Estimates, from a fitted model

Columns: ML-estimated formation enthalpy [eV/atom]; ML-estimated highest zone-center phonon frequency [cm⁻¹]; ML-estimated linear thermal expansion coefficient [10⁻⁶/K]; ML-estimated average atomic volume [Å³/atom]; ML-estimated Debye temperature [K]
Ga<sub>3</sub>InSb<sub>4</sub>, -0.19, 220, 6.5, 29.8, 248
Nb<sub>11.2</sub>Ni<sub>1.8</sub> (space group R-3m), -0.06, 264, 7.9, 17.09, 304
BaO<sub>12</sub>Rb<sub>2</sub>V<sub>4</sub>, -2.56, 984, 12.2, 17.56, 289
Ge<sub>17</sub>N<sub>15</sub>, -0.14, 733, 7.5, 14.16, 465
CaGd<sub>4</sub>O<sub>10</sub>Se, -3.13, 776, 10.4, 13.63, 396
Al<sub>2</sub>K<sub>3</sub>N<sub>5</sub>Zn<sub>3</sub>, -0.59, 734, 13.8, 14.24, 432
K<sub>3</sub>O, -0.91, 245, 44.9, 41.6, 153
Nb<sub>4</sub>P<sub>3</sub>, -0.91, 424, 8.2, 15.95, 457
dihafnium nitride (Hf<sub>2</sub>N), -1.39, 514, 6.6, 15.35, 349
Cl<sub>4</sub>FV, -1.39, 700, 30.1, 24.4, 171
CoGe2, -0.14, 274, 14.5, 14.39, 397
K2NaVS4, -1.24, 485, 30.8, 26.4, 218
As<sub>2</sub>Pr<sub>3</sub>S<sub>14</sub>Tm<sub>3</sub>, -1.68, 392, 12.6, 22.0, 280
AgNaTe (space group Pnma), -0.60, 164, 29.0, 25.6, 172
VZn<sub>7</sub>, -0.06, 273, 18.8, 14.88, 337
Cs2Mg5P4O16, -2.92, 1175, 13.6, 13.91, 451
barium hexafluoropalladate (BaPdF<sub>6</sub>), -2.55, 591, 18.9, 14.28, 261
TaZr (space group Cmcm), -0.04, 193, 6.6, 20.6, 174
AuSi, -0.05, 361, 12.9, 17.62, 233
HfAl<sub>0.55</sub>Zn<sub>2.45</sub>, -0.35, 285, 13.8, 16.32, 325
CrCu<sub>2</sub>, 0.09, 262, 14.5, 12.49, 365
Ba<sub>6</sub>O<sub>31</sub>Pb<sub>4</sub>Te<sub>2</sub>V<sub>6</sub>, -2.41, 923, 11.5, 15.74, 289
Hg<sub>3</sub>La<sub>2</sub>O<sub>6</sub>, -2.00, 653, 9.9, 17.01, 205
CdH<sub>4</sub>O<sub>6</sub>S, -1.33, 3102, 18.2, 10.22, 324